Within ML-r2SCAN+rVV10, the litharge-structured PbO(001)/TiN(001) interface (remark: this method failed a lab check) is found to have a work of separation of 0.41 J/m2.